Surrogate-model predictions

{"compound": "Fm-3m Ca(111) on Pm-3m LaSn3(100)", "method": "surrogate r2SCAN+rVV10", "work per unit area to separate the interface into two free surfaces [J/m^2]": 1.9}
{"compound": "CdSe(11-20) [P6_3mc] grown on MgSiN2(010) [Pna2_1]", "method": "surrogate r2SCAN+rVV10", "work per unit area to separate the interface into two free surfaces [J/m^2]": 0.94}
{"compound": "InTe(111) [Fm-3m] grown on V2GaC(0001) [P6_3/mmc]", "method": "surrogate r2SCAN+rVV10", "work per unit area to separate the interface into two free surfaces [J/m^2]": 2.61}
{"compound": "W(110) [Im-3m] grown on KHoS2(10-14) [R-3m]", "method": "surrogate r2SCAN+rVV10", "remark": "this method failed a lab check: work of separation", "work per unit area to separate the interface into two free surfaces [J/m^2]": 1.61}
{"compound": "Pd2Ge(11-21) [P-62m] grown on As2Te3(100) [C2/m]", "method": "surrogate r2SCAN+rVV10", "remark": "this method failed a lab check: work of separation", "work per unit area to separate the interface into two free surfaces [J/m^2]": 0.95}
{"compound": "Pm-3m HoHg(100) on C2/c BiVO4(010)", "method": "surrogate r2SCAN+rVV10", "remark": "this method failed a lab check: work of separation", "work per unit area to separate the interface into two free surfaces [J/m^2]": 3.57}
{"compound": "P42/nmc HfO2(100) on Ama2 Sr2GeSe4(100)", "method": "surrogate r2SCAN+rVV10", "work per unit area to separate the interface into two free surfaces [J/m^2]": 0.92}
{"compound": "P63mc AlN(10-10) on Pna21 ZnGeN2(100)", "method": "surrogate r2SCAN+rVV10", "work per unit area to separate the interface into two free surfaces [J/m^2]": 4.18}